Estimates for ideal, clean interfaces

Nb3Au(100) deposited on TmOI(001) | surrogate r2SCAN+rVV10 (remark: this method failed a lab check: work of separation) | work per unit area to separate the interface into two free surfaces: 1 J m⁻²
ZnSe(100) deposited on BaTe(100) | surrogate r2SCAN+rVV10 | work per unit area to separate the interface into two free surfaces: 0.6 J m⁻²
Ti2C(100) deposited on PtGeSe(100) | surrogate r2SCAN+rVV10 (remark: this method failed a lab check: work of separation) | work per unit area to separate the interface into two free surfaces: 2.7 J m⁻²
Nb2B3(010) deposited on Ta3B2(100) | surrogate r2SCAN+rVV10 | work per unit area to separate the interface into two free surfaces: 5.4 J m⁻²
Pd2Si(0001) deposited on Ge2Sb2Te5(0001) | surrogate r2SCAN+rVV10 (remark: this method failed a lab check: work of separation) | work per unit area to separate the interface into two free surfaces: 1 J m⁻²
P-6m2 WC(10-11) on Cmmm BiTi8O7(010) | surrogate r2SCAN+rVV10 | work per unit area to separate the interface into two free surfaces: 3.9 J m⁻²
NbSe2(0001) deposited on Gd2BiO2(101) | surrogate r2SCAN+rVV10 | work per unit area to separate the interface into two free surfaces: 1.1 J m⁻²
Sr(0001) deposited on BaF2(110) | surrogate r2SCAN+rVV10 (remark: this method failed a lab check: work of separation) | work per unit area to separate the interface into two free surfaces: 0.4 J m⁻²
NbAu2(10-11) deposited on polar orthorhombic ZrO2(110) | surrogate r2SCAN+rVV10 (remark: this method failed a lab check: work of separation) | work per unit area to separate the interface into two free surfaces: 1.9 J m⁻²
P4/mmm TaRu(101) on Pm-3m ScPd3(110) | surrogate r2SCAN+rVV10 | work per unit area to separate the interface into two free surfaces: 4 J m⁻²
Cu3Sn(001) deposited on NdSe2(100) | surrogate r2SCAN+rVV10 (remark: this method failed a lab check: work of separation) | work per unit area to separate the interface into two free surfaces: 0.7 J m⁻²
Ca(111) on top of IrSi(011) (MnP type) | surrogate r2SCAN+rVV10 (remark: this method has passed no lab check, and failed one on pairs that react) | reversible work per unit area to separate the interface into two free surfaces: 2.7 J m⁻²
TlBr(110) deposited on ScPdSb(110) | surrogate r2SCAN+rVV10 | work per unit area to separate the interface into two free surfaces: 1.1 J m⁻²
Zr3AlN(001) deposited on WP2(021) | surrogate r2SCAN+rVV10 | work per unit area to separate the interface into two free surfaces: 3 J m⁻²
ScRh3(111) deposited on cubic ZrO2(111) | surrogate r2SCAN+rVV10 (remark: this method failed a lab check: work of separation) | work per unit area to separate the interface into two free surfaces: 1.6 J m⁻²
ThSe(100) deposited on TiGe2(010) | surrogate r2SCAN+rVV10 | work per unit area to separate the interface into two free surfaces: 1.5 J m⁻²